Estimates for ideal, clean interfaces

## Co2MnSn (111) (Fm-3m)/LaMg3 (111) (Fm-3m) interface
surrogate r2SCAN+rVV10 results
work of separation W_sep: 3.2 J m-2

## Ru (0001) in contact with Y-ended YB2 (11−21)
surrogate r2SCAN+rVV10 results
remark: this method has passed no lab check, and failed one on pairs that react
work of separation W_sep: 3.1 J m-2

## YP (100) (Fm-3m)/TiO2 (100) (P42/mnm) interface
surrogate r2SCAN+rVV10 results
remark: this method failed a lab check: work of separation
work of separation W_sep: 0.6 J m-2

## LuPd (110) (Pm-3m)/Ba3Nb2O8 (01-12) (R-3m) interface
surrogate r2SCAN+rVV10 results
remark: this method failed a lab check: work of separation
work of separation W_sep: 1.3 J m-2

## P21/m Ir4Si5(001) on C2/m AlNbO4(20-1)
surrogate r2SCAN+rVV10 results
remark: this method failed a lab check: work of separation
work of separation W_sep: 0.8 J m-2

## NiAl (110) (Pm-3m)/KDyS2 (10-14) (R-3m) interface
surrogate r2SCAN+rVV10 results
remark: this method failed a lab check: work of separation
work of separation W_sep: 0.9 J m-2

## P-4m2 AlGaAs2(100) [zincblende (110)] on P2/c ZnWO4(110)
surrogate r2SCAN+rVV10 results
work of separation W_sep: 1.1 J m-2

## W (110) (Im-3m)/YB12 (110) (Fm-3m) interface
surrogate r2SCAN+rVV10 results
work of separation W_sep: 5.2 J m-2

## YSb (100) (Fm-3m)/ZrO2 (101) (P42/nmc) interface
surrogate r2SCAN+rVV10 results
remark: this method failed a lab check: work of separation
work of separation W_sep: 0.9 J m-2

## Sn (100) (I41/amd)/CuInSe2 (101) (I-42d) interface
surrogate r2SCAN+rVV10 results
remark: this method failed a lab check: work of separation
work of separation W_sep: 0.6 J m-2

## RbLuSe2 (10-14) (R-3m)/BiGaO3 (001) (Pcca) interface
surrogate r2SCAN+rVV10 results
work of separation W_sep: 0.7 J m-2

## YbIn (110) (Pm-3m)/HfPdSn (100) (F-43m) interface
surrogate r2SCAN+rVV10 results
remark: this method failed a lab check: work of separation
work of separation W_sep: 2.2 J m-2

## Ti (10-10) (P63/mmc)/LiNbO3 (11-20) (R3c) interface
surrogate r2SCAN+rVV10 results
remark: this method failed a lab check: work of separation
work of separation W_sep: 3.8 J m-2

## BaCl2 (100) (Pnma)/CdO (100) (Fm-3m) interface
surrogate r2SCAN+rVV10 results
work of separation W_sep: 0.4 J m-2

## Sn (110) (I41/amd)/LaYO3 (001) (Pnma) interface
surrogate r2SCAN+rVV10 results
remark: this method failed a lab check: work of separation
work of separation W_sep: 1 J m-2

## Ca2GeO4 (100) (Pnma)/ZnO (10-10) (P63mc) interface
surrogate r2SCAN+rVV10 results
work of separation W_sep: 1.8 J m-2

## CuPd(110) on ReB2(10−10) (rhenium diboride structure)
surrogate r2SCAN+rVV10 results
remark: this method has passed no lab check, and failed one on pairs that react
work of separation W_sep: 4.3 J m-2

## Sr (0001) (P63/mmc)/Au (100) (Fm-3m) interface
surrogate r2SCAN+rVV10 results
work of separation W_sep: 2.5 J m-2

## Ir4Si5 (001) (P21/m)/Co2B (110) (I4/mcm) interface
surrogate r2SCAN+rVV10 results
work of separation W_sep: 4.9 J m-2

## I4/mmm ZrAl3(001) on P-3m1 CaMg2Bi2(0001)
surrogate r2SCAN+rVV10 results
remark: this method failed a lab check: work of separation
work of separation W_sep: 1.2 J m-2

## MnIr (110) (P4/mmm)/Ga (001) (Cmce) interface
surrogate r2SCAN+rVV10 results
work of separation W_sep: 3.5 J m-2

## Mo (110) in contact with TaN-ended tungsten carbide-structured TaN (10−11)
surrogate r2SCAN+rVV10 results
remark: this method has passed no lab check, and failed one on pairs that react
work of separation W_sep: 4.4 J m-2

## Ni (111) (Fm-3m)/LaPt2 (111) (Fd-3m) interface
surrogate r2SCAN+rVV10 results
work of separation W_sep: 3.3 J m-2

## PaAs (100) (Fm-3m)/Cu2HgSiTe4 (001) (I-42m) interface
surrogate r2SCAN+rVV10 results
remark: this method failed a lab check: work of separation
work of separation W_sep: 0.9 J m-2